VMgEu<sub>2</sub>O<sub>6</sub> (space group C2/m) by ML-r2SCAN meta-GGA → incompressibility 162 GPa
amorphous Ta46Bi31Ti23 oxide by ML-r2SCAN+rVV10 (remark: a learned potential made the glass) → E 80 GPa
VGa<sub>2</sub>Br<sub>8</sub> (space group C2/m) by ML-r2SCAN+U+rVV10 → m<sub>e</sub>* 0.58 mₑ
HfPdO4 (space group P6422) by ML-PBE0 → static relative permittivity 17.3
AlLaS<sub>3</sub> (space group C2/c) by ML-HSE06 hybrid DFT → estimated energy gap 3.42 eV
a-Ti<sub>20</sub>Si<sub>17.1</sub>O<sub>40.3</sub>N<sub>22.6</sub> by ML-HSE06 hybrid DFT (remark: a learned potential made the glass) → estimated band gap E<sub>g</sub> including band-tail states 2.87 eV
amorphous Sb53La47 oxynitride with 34% N by ML-r2SCAN meta-GGA (remark: a learned potential made the glass) → formation energy -1.96 eV per atom
a-SiO<sub>2</sub>/(Nb,Tl)O<sub>x</sub>/a-HfO<sub>2</sub> (Nb:Tl = 75:25 in the interlayer) by ML-r2SCAN meta-GGA (remark: a learned potential made the glass; this method failed a lab check; the HfO2 is largely crystalline) → threshold voltage shift -0.426 V
Al<sub>2</sub>SiO<sub>5</sub> (space group C2) by ML-r2SCAN+U → formation energy from the elements -3.21 eV per atom
NH4C2HO4 (space group P21/c) by ML-r2SCAN meta-GGA (remark: without LO-TO splitting) → highest optical phonon frequency at Γ 3542 cm-1
Ga<sub>6</sub>Ba<sub>2</sub>O<sub>11</sub> (space group Pnnm), silicon substitutional on gallium by ML-DD-RSH-CAM (remark: further charges may be stable) → (+/0) defect level above the top of the valence band 6.27 eV
nickel tungstate (NiWO<sub>4</sub>) (space group C2/m) by ML-r2SCAN+U (remark: without LO-TO splitting) → highest optical phonon frequency at Γ 978 cm-1
Ga<sub>0.3125</sub>Al<sub>0.6875</sub>As/AlSb<sub>0.9375</sub>As<sub>0.0625</sub> heterojunction grown on InAs(001) by ML-HSE06 with spin–orbit coupling (remark: this method failed a lab check) → ΔE<sub>c</sub> (AlAs<sub>0.0625</sub>Sb<sub>0.9375</sub> relative to Al<sub>0.6875</sub>Ga<sub>0.3125</sub>As) 0.62 eV
Sn<sub>2</sub>Ru<sub>2</sub>La (space group I4/mmm), lanthanum diffusion via vacancies, path: the easiest by ML-r2SCAN on a learned potential's paths → E<sub>m</sub> 2.70 eV
SrBaAsH (space group P2<sub>1</sub>/c) by ML-r2SCAN meta-GGA → electronic part of the relative permittivity at the r²SCAN level 6.71
FeSrSi<sub>2</sub>O<sub>6</sub> (space group C2/c) by ML-r2SCAN+U → shear modulus G 53 GPa
CuGd<sub>3</sub>SiS<sub>7</sub> (10-10) surface (space group P6<sub>3</sub>) by ML-r2SCAN+rVV10 → surface energy per unit area 0.84 J m⁻²
a-In<sub>30.4</sub>Sn<sub>3.6</sub>Zn<sub>3.6</sub>Ga<sub>2.4</sub>O<sub>60</sub> by ML-r2SCAN meta-GGA (remark: a learned potential made the glass) → low-frequency dielectric constant 15.7
orthorhombic HfGeTe<sub>4</sub>(010) on top of cubic ZrO<sub>2</sub>(111) by ML-r2SCAN+rVV10 with HSE06 band edges → ΔE<sub>v</sub> (HfGeTe<sub>4</sub> relative to ZrO<sub>2</sub>) 3.08 eV
V<sub>4</sub>Si<sub>3</sub>GeRu<sub>4</sub> (space group P-31m) by ML-r2SCAN meta-GGA → formation energy from the elements -0.52 eV per atom
MgAl2SiO6 (space group Pnma) by ML-r2SCAN meta-GGA → static relative permittivity 8.9
Cd<sub>2</sub>BPSe<sub>2</sub> (space group Cmc2<sub>1</sub>), temperature: 300 by ML-r2SCAN meta-GGA → isotopically pure average lattice thermal conductivity at room temperature (r2SCAN, BTE) 4.5 W/(m·K)
1L GaSe on a NiAl(110) electrode by ML-r2SCAN+rVV10 → work per unit area to rigidly separate the interface 0.32 J m⁻²
Al<sub>4</sub>GaP<sub>5</sub> (space group Imm2), palladium substitutional on aluminum, in the growth that favours it most by ML-r2SCAN with HSE06 band edges (remark: further charges may be stable) → E<sub>form</sub> (E<sub>F</sub> at midgap) 2.42 eV
tetragonal TiAl(001)/orthorhombic GeAsSe(001) by ML-r2SCAN+rVV10 with HSE06 band edges (remark: this method failed a lab check) → n-SBH 1.28 eV
MgSrAsF (space group P4/nmm), vacancy on the fluorine sublattice, in the growth that favours it most by ML-r2SCAN with HSE06 band edges (remark: further charges may be stable) → E<sub>form</sub> (E<sub>F</sub> at midgap) 0.23 eV
YGa2 on InGaP2(110) by ML-r2SCAN meta-GGA → energy per unit interface area 0.20 J m⁻²
Au<sub>2</sub>Ba<sub>3</sub>O<sub>6</sub> (space group I4/mmm), native gold interstitial, in the growth that favours it most by ML-r2SCAN with HSE06 band edges (remark: further charges may be stable) → E<sub>form</sub> (E<sub>F</sub> at midgap) 2.80 eV
Lu<sub>2</sub>TeF<sub>4</sub> (0001) surface (space group R-3m) by ML-r2SCAN meta-GGA → surface energy per unit area 0.40 J m⁻²
Sn<sub>3</sub>AgSc<sub>4</sub> (space group Pmm2) by ML-r2SCAN meta-GGA → formation energy from the elements -0.55 eV per atom
In0.625Ga0.375Sb/In0.75Ga0.25As on GaSb(001) by ML-HSE06 with spin–orbit coupling (remark: this method failed a lab check) → ΔE<sub>v</sub> (In<sub>0.625</sub>Ga<sub>0.375</sub>Sb relative to In<sub>0.75</sub>Ga<sub>0.25</sub>As) 0.69 eV
Zr<sub>4</sub>V<sub>3</sub>Pd<sub>2</sub> (space group I4/m) by ML-r2SCAN meta-GGA → formation energy from the elements -0.26 eV per atom